Estimated by a model fitted to DFT

formula & method & remark & result \\
\hline
Zr (0001) on top of Sc-terminated ScB2 (11−21) & ML-r²SCAN+rVV10 & this method has passed no lab check, and failed one on pairs that react & reversible work per unit area to separate the interface into two free surfaces 2.77 J m⁻² \\
ZrC (100)/hexagonal MoS2 (0001) stack & ML-r²SCAN+rVV10 & this method failed a lab check: work of separation & work per unit area to separate the interface into two free surfaces 0.58 J m⁻² \\
Pd3S (001)/SrBi2O4 (100) stack & ML-r²SCAN+rVV10 & this method failed a lab check: work of separation & work per unit area to separate the interface into two free surfaces 0.87 J m⁻² \\
MoGe2 (001)/CsH (110) stack & ML-r²SCAN+rVV10 & this method failed a lab check: work of separation & work per unit area to separate the interface into two free surfaces 1.27 J m⁻² \\
Pm-3m SrZrO3(110) on F-43m VFeSb(110) & ML-r²SCAN+rVV10 & - & work per unit area to separate the interface into two free surfaces 2.03 J m⁻² \\
MgB4 (100)/Ag5SbS4 (110) stack & ML-r²SCAN+rVV10 & - & work per unit area to separate the interface into two free surfaces 0.83 J m⁻² \\
TiN (100)/CoGe2 (111) stack & ML-r²SCAN+rVV10 & - & work per unit area to separate the interface into two free surfaces 1.26 J m⁻² \\
MoP2 (111)/Sb2Se3 (100) stack & ML-r²SCAN+rVV10 & this method failed a lab check: work of separation & work per unit area to separate the interface into two free surfaces 0.65 J m⁻² \\
MoSe2 (0001)/CsPbCl3 (110) stack & ML-r²SCAN+rVV10 & - & work per unit area to separate the interface into two free surfaces 0.22 J m⁻² \\
Ta2B (001)/ScNi2 (111) stack & ML-r²SCAN+rVV10 & - & work per unit area to separate the interface into two free surfaces 4.77 J m⁻² \\
ScPt3 (111)/VNi3 (112) stack & ML-r²SCAN+rVV10 & - & work per unit area to separate the interface into two free surfaces 4.35 J m⁻² \\
Fe (110) on top of MgF2 (101) & ML-r²SCAN+rVV10 & this method failed a lab check: a work of adhesion's change between two substrates & reversible work per unit area to separate the interface into two free surfaces 0.99 J m⁻² \\
Zr (0001)/Y5Si3 (0001) stack & ML-r²SCAN+rVV10 & - & work per unit area to separate the interface into two free surfaces 2.91 J m⁻² \\
NdGa2 (0001)/Be (0001) stack & ML-r²SCAN+rVV10 & - & work per unit area to separate the interface into two free surfaces 2.7 J m⁻² \\
PtSn (10-11)/TaN (10-10) (P-6m2) stack & ML-r²SCAN+rVV10 & - & work per unit area to separate the interface into two free surfaces 1.43 J m⁻² \\
R-3m RbErS2(10-14) on I4/mmm La2O2Te(103) & ML-r²SCAN+rVV10 & - & work per unit area to separate the interface into two free surfaces 1.05 J m⁻² \\
CoSi2 (110)/SrPd2 (111) stack & ML-r²SCAN+rVV10 & - & work per unit area to separate the interface into two free surfaces 2.32 J m⁻² \\
Zr2Se (110)/ZrTe (10-11) stack & ML-r²SCAN+rVV10 & - & work per unit area to separate the interface into two free surfaces 2.46 J m⁻² \\
NbPd3 (001)/CaGe2O5 (010) stack & ML-r²SCAN+rVV10 & this method failed a lab check: work of separation & work per unit area to separate the interface into two free surfaces 2.29 J m⁻² \\
Pm-3m SmRh(100) on Pm-3m CoAl(111) & ML-r²SCAN+rVV10 & - & work per unit area to separate the interface into two free surfaces 4.69 J m⁻² \\
In (101)/SiC (110) (F-43m) stack & ML-r²SCAN+rVV10 & this method failed a lab check: work of separation & work per unit area to separate the interface into two free surfaces 1.73 J m⁻² \\
Li (100)/KErS2 (10-14) stack & ML-r²SCAN+rVV10 & this method failed a lab check: work of separation & work per unit area to separate the interface into two free surfaces 0.92 J m⁻² \\
Pnma Ru4Si3(001) on Pnma Ru2Si(100) & ML-r²SCAN+rVV10 & - & work per unit area to separate the interface into two free surfaces 4.98 J m⁻² \\
R-3m NaYS2(10-11) on I4/mmm La2O2Te(101) & ML-r²SCAN+rVV10 & - & work per unit area to separate the interface into two free surfaces 0.78 J m⁻² \\
R-3c Ti2O3(01-12) on P4/nmm WO3(001) & ML-r²SCAN+rVV10 & this method failed a lab check: work of separation & work per unit area to separate the interface into two free surfaces 1.66 J m⁻² \\
Bi2TeO5 (100)/MoO3 (100) stack & ML-r²SCAN+rVV10 & - & work per unit area to separate the interface into two free surfaces 0.32 J m⁻² \\
La(111) on Li3PO4(010) (lithiophosphate structure) & ML-r²SCAN+rVV10 & this method failed a lab check: a work of adhesion's change between two substrates & reversible work per unit area to separate the interface into two free surfaces 0.77 J m⁻² \\
VNi3 (112)/Ca2AsI (0001) stack & ML-r²SCAN+rVV10 & this method failed a lab check: work of separation & work per unit area to separate the interface into two free surfaces 0.66 J m⁻² \\
CuAl2 (110)/tetragonal MoO2 (101) stack & ML-r²SCAN+rVV10 & - & work per unit area to separate the interface into two free surfaces 2.6 J m⁻² \\
SrPd5 (0001)/IrO2 (110) stack & ML-r²SCAN+rVV10 & - & work per unit area to separate the interface into two free surfaces 2.39 J m⁻² \\
CoAl (110) on top of YF3 (010) & ML-r²SCAN+rVV10 & this method failed a lab check: a work of adhesion's change between two substrates & reversible work per unit area to separate the interface into two free surfaces 0.31 J m⁻² \\
SrHg (100)/NiSb2 (101) stack & ML-r²SCAN+rVV10 & - & work per unit area to separate the interface into two free surfaces 1.64 J m⁻² \\